Machine-learning estimates, not calculations

Task: estimate the ML-predicted r²SCAN+rVV10 result for Rh2P(111) [Fm-3m] on top of CaCl2(100) [Pnnm] (remark: this method failed a lab check: work of separation).
Answer: separation work 0.45 J/m^2

Q: What does ML-predicted r²SCAN+rVV10 give for FeB(110) [Pnma] on top of BaZnOS(010) [Cmcm] (remark: this method failed a lab check: work of separation)?
A: The separation work is 0.86 J/m^2.

Task: estimate the ML-predicted r²SCAN+rVV10 result for Sr(0001) [P63/mmc] on top of Ba3SnO(111) [Pm-3m].
Answer: separation work 1.1 J/m^2

Q: What does ML-predicted r²SCAN+rVV10 give for Fm-3m KH(100) on I41/a BaWO4(001)?
A: The separation work is 0.44 J/m^2.

Q: What does ML-predicted r²SCAN+rVV10 give for MnPt(101) [P4/mmm] on top of PbF2(111) [Fm-3m] (remark: this method failed a lab check: work of separation)?
A: The separation work is 0.86 J/m^2.

Task: estimate the ML-predicted r²SCAN+rVV10 result for I41/amd Sn(110) on R-3 BaSnF6(01-12) (remark: this method failed a lab check: work of separation).
Answer: separation work 0.65 J/m^2

Q: What does ML-predicted r²SCAN+rVV10 give for NbB2(10-11) [P6/mmm] on top of Cr3Si(100) [Pm-3n]?
A: The separation work is 4.17 J/m^2.

Task: estimate the ML-predicted r²SCAN+rVV10 result for P6/mmm AlB2(10-11) on P63/mmc Co(10-10).
Answer: separation work 4.2 J/m^2